# Estimates from a network trained on simulations for known or invented materials

With ML-DFT (r2SCAN), we obtain for a crystalline Pd<sub>3</sub>Ir gate electrode on a-Al<sub>2</sub>O<sub>3</sub> (remark: a learned potential made the glass; this method failed a lab check) a WF_eff of 5.26 eV. Calculations on Zn at the Ga position (ZnGa) in GaAs in F-43m, #216 with ML-hybrid DFT (HSE06) (remark: further charges may be stable) yield a (0/−) thermodynamic transition level above the valence band edge of 0.01 eV. Calculations on Pm-3n Nb3Te(110) on R-3m RbNdSe2(10-14) with ML-r2SCAN+rVV10 (remark: this method failed a lab check) yield a W<sub>sep</sub> of 1.45 J m-2. Calculations on Pr<sub>3</sub>WO<sub>6</sub>F<sub>3</sub> in P6<sub>3</sub>/m, #176 with ML-DFT (r2SCAN) (remark: 4f levels left out) yield an estimated bandgap of 4.02 eV. With ML-DFT (r2SCAN), we obtain for Al with Re in solid solution (450 K) a Gibbs free energy of grain boundary segregation of -0.30 eV. Calculations on AgZn<sub>2</sub>GaSe<sub>4</sub> in P-1, #2 with ML-HSE06 with spin-orbit coupling where it matters, averaged at 300 K, over all directions yield a direction-averaged hole mass from HSE06 of 0.74 mₑ. Calculations on RbNaCoMnSe3 in C2/m with ML-r2SCANh yield a clamped-ion dielectric permittivity ε(∞) of 4.80. With ML-r2SCAN with HSE06 band edges, we obtain for the PdZn/GaSb (001) contact (remark: this method failed a lab check) an n-type SBH of 0.32 eV. Calculations on a Ti vacancy (VTi) in Sr<sub>2</sub>CaTi<sub>3</sub>O<sub>9</sub> in Pm, #6 with ML-r2SCAN with HSE06 band edges (remark: further charges may be stable) yield a (+/0) thermodynamic transition level above the valence band edge of 1.08 eV. With ML-hybrid DFT (HSE06), we obtain for the (10-14) facet of BaHf(BO<sub>3</sub>)<sub>2</sub> in R-3, #148 (from the bulk band edges) an ionisation energy of 7.59 eV. With ML-r2SCAN+rVV10 with HSE06 band edges, we obtain for a native Ga interstitial (Ga<sub>i</sub>) in LiGaTe<sub>2</sub> in I-42d, #122 (in the growth that favours it most) (remark: further charges may be stable) a defect formation energy at mid-gap of 1.83 eV. Calculations on interstitial H in CaSn(BO3)2 in R-3 (in the growth that favours it most) with ML-r2SCAN with HSE06 band edges (remark: further charges may be stable) yield a defect formation energy at mid-gap of 1.04 eV. Calculations on amorphous Sc73S27 oxide with ML-DFT (r2SCAN) (remark: a learned potential made the glass) yield an energy of formation (E<sub>form</sub>) of -3.21 eV atom⁻¹. With ML-DFT (r2SCAN), we obtain for Ca2NpBe3Tl3ZnSe10 in C2/m an incompressibility of 37.4 GPa. With ML-DFT (r2SCAN), we obtain for Y<sub>2</sub>MnNi<sub>3</sub> in P-3m1, #164 an incompressibility of 99 GPa. Calculations on Te<sub>7</sub>PtI<sub>21</sub>F<sub>3</sub> in I4mm, #107 with ML-hybrid DFT (HSE06) yield an estimated bandgap of 1.15 eV. Calculations on ZnSeCl in P-3m1, #164 with ML-r2SCAN+rVV10 yield a CBM effective mass of 0.40 mₑ. Calculations on MgSn<sub>6</sub>Au<sub>4</sub>SeS<sub>8</sub> in P2<sub>1</sub>2<sub>1</sub>2<sub>1</sub>, #19 with ML-DFT (r2SCAN) yield a clamped-ion dielectric permittivity ε(∞) of 9.9. Calculations on the Fe/c-BN (001) contact with ML-DFT (r2SCAN) yield an interface energy per unit area of 5.07 J m-2. With ML-DFT (r2SCAN), we obtain for LaRhIn<sub>2</sub> in I4/mmm, #139 a plasma frequency of 4.01 eV. With ML-DFT (r2SCAN), we obtain for Hf2CuSi in I-4m2 a formation energy of -0.48 eV atom⁻¹. With ML-r2SCAN with HSE06 band edges, we obtain for a W antisite on the Mg site (WMg) in Sr<sub>2</sub>MgWO<sub>6</sub> in P2<sub>1</sub>/c, #14 (in the growth that favours it most) (remark: further charges may be stable) a defect formation energy at mid-gap of -2.57 eV. Calculations on AgTa0.75Nb0.25O3/LaScO3 on BaSn0.5Ge0.5O3(001) with an ML model of a dielectric-dependent hybrid with spin–orbit coupling (remark: this method failed a lab check) yield a CBM of LaScO<sub>3</sub> relative to AgTa<sub>0.75</sub>Nb<sub>0.25</sub>O<sub>3</sub> of 2.62 eV. Calculations on InSiTe<sub>3</sub> in P-31m, #162 (at 300 K) with ML-r2SCAN+rVV10 yield a k<sub>L</sub> (no isotope scattering) of 2.00 W/m-K.